Values estimated by a neural network for materials that may not exist:

Calculations on Pt2Lu3 (Cmmm) with ML-DFT-r2SCAN yield an interband ε2 at 1.25 eV of 28.
Calculations on Zn13Cs (Fm-3c) with ML-DFT-r2SCAN yield an interband ε2 at 1.25 eV of 61.
Calculations on Sn2Cu2Sc18LaBaGe3 (Cm) with ML-DFT-r2SCAN yield an interband ε2 at 1.25 eV of 27.
Calculations on Ni4Ti3P4 (Immm) with ML-DFT-r2SCAN yield an interband ε2 at 1.25 eV of 26.
With ML-DFT-r2SCAN, we obtain for RhLa4S3 (Cmmm) an interband ε2 at 1.25 eV of 8.
Calculations on Ca3Ga9Cr2 (Immm) with ML-DFT-r2SCAN yield an interband ε2 at 1.25 eV of 32.
With ML-DFT-r2SCAN, we obtain for Ge2NiCu (P4/mmm) an interband ε2 at 1.25 eV of 37.
With ML-DFT-r2SCAN, we obtain for Hf5ScSi4 (Amm2) an interband ε2 at 1.25 eV of 20.
With ML-DFT-r2SCAN, we obtain for PtNi3Ga2Zr2 (P-31c) an interband ε2 at 1.25 eV of 20.
Calculations on Pt3Pd2Ti3 (Immm) with ML-DFT-r2SCAN yield an interband ε2 at 1.25 eV of 30.
With ML-DFT-r2SCAN, we obtain for Li2C (Pbcn) an interband ε2 at 1.25 eV of 7.
Calculations on CaAl3Sb2 (Cmcm) with ML-DFT-r2SCAN yield an interband ε2 at 1.25 eV of 22.
With ML-DFT-r2SCAN, we obtain for Ga2AgLa5 (I4/mcm) an interband ε2 at 1.25 eV of 36.
With ML-DFT-r2SCAN, we obtain for SnIn4Ti4 (I4/m) an interband ε2 at 1.25 eV of 30.
With ML-DFT-r2SCAN, we obtain for Ba3Mg40In2Hg12Rh4 (I4/mmm) an interband ε2 at 1.25 eV of 36.
With ML-DFT-r2SCAN, we obtain for Au2Rh2Ba3Ge4 (Immm) an interband ε2 at 1.25 eV of 22.
With ML-DFT-r2SCAN, we obtain for HfPd7As2 (I4/mmm) an interband ε2 at 1.25 eV of 22.
Calculations on Ta5HfC5 (C2/m) with ML-DFT-r2SCAN yield an interband ε2 at 1.25 eV of 26.
With ML-DFT-r2SCAN, we obtain for Ca2La4FeMn (P4/mmm) an interband ε2 at 1.25 eV of 27.
Calculations on PuOSe (P1) with ML-DFT-r2SCAN yield an interband ε2 at 1.25 eV of 8.
Calculations on Au3Pt2CuCo2 (I-4m2) with ML-DFT-r2SCAN yield an interband ε2 at 1.25 eV of 32.
With ML-DFT-r2SCAN, we obtain for Fe4Y9Ba3 (R-3m) an interband ε2 at 1.25 eV of 25.
With ML-DFT-r2SCAN, we obtain for Sn3AuPt4La2 (P-4m2) an interband ε2 at 1.25 eV of 20.
With ML-DFT-r2SCAN, we obtain for Mg2TiAl2 (Cmmm) an interband ε2 at 1.25 eV of 40.
With ML-DFT-r2SCAN, we obtain for CaPt2Zn (R-3m) an interband ε2 at 1.25 eV of 28.
With ML-DFT-r2SCAN, we obtain for Ca2Pd3In (R-3m) an interband ε2 at 1.25 eV of 29.
With ML-DFT-r2SCAN, we obtain for Sb4AlPS2 (P2/m) an interband ε2 at 1.25 eV of 13.
With ML-DFT-r2SCAN, we obtain for Pd5WP (R-3m) an interband ε2 at 1.25 eV of 31.
With ML-DFT-r2SCAN, we obtain for Sn2Ag2PmY (P3m1) an interband ε2 at 1.25 eV of 23.
Calculations on PrYRu4Ge4 (P31m) with ML-DFT-r2SCAN yield an interband ε2 at 1.25 eV of 19.
With ML-DFT-r2SCAN, we obtain for CoP8Ru8Au3 (Cm) an interband ε2 at 1.25 eV of 24.
Calculations on Be5Ni3Rh2 (Cmcm) with ML-DFT-r2SCAN yield an interband ε2 at 1.25 eV of 27.